Rough figures, taken from calculations and perturbed at random.

With exchange and correlation described by approximate HSE06 hybrid DFT, the partitioning energy (bulk In0.5Al0.5As minus bulk In0.5Ga0.5As) for Se in place of As at the interface of In0.5Al0.5As on In0.5Ga0.5As(001) (1.44×10¹⁴ per cm²) is about 0.22 eV.
Modelling Ge on (110) Si with Tl substitution for either Ge or Si at the interface (1.59·10¹⁴ at./cm²) with approximate HSE06 hybrid DFT, one finds that the partition energy ΔE_part (in Ge relative to in Si) is -0.41 eV.
Density functional theory with approximate r2SCAN meta-GGA puts the partition energy ΔE_part (in Ge relative to in Si) for Ge on (111) Si with Mg substitution for either Ge or Si at the interface (1.95·10¹⁴ at./cm²) at about -1.0 eV.
Method: approximate r2SCAN meta-GGA; property: partitioning energy (bulk Al0.25Ga0.75As minus bulk GaAs); structure: the Al0.25Ga0.75As/GaAs(001) heterostructure with an interfacial As atom replaced by O (1.56·10¹⁴ at./cm²); value: -0.5 eV.
Checked the approximate r2SCAN meta-GGA partition energy ΔE (in Ge − in Si0.25Ge0.75) for the O interstitial at the interface between the Ge layer and the underlying Si0.25Ge0.75(001) (1.59·10¹⁴ at./cm²) (remark: the alloy is an ordered stand-in) and got 1.9 eV.
The value we adopt for the approximate HSE06 hybrid DFT partition energy ΔE_part (in Ge relative to in Si) of Ge on (110) Si with Zn substitution for either Ge or Si at the interface (1.59·10¹⁴ at./cm²) is about -1.16 eV.
The approximate HSE06 hybrid DFT value of the partitioning energy (bulk In0.5Ga0.5P minus bulk GaAs) for Sc substituting for Ga or In at the In0.5Ga0.5P/GaAs(001) interface (1.56·10¹⁴ at./cm²) is about -0.55 eV.
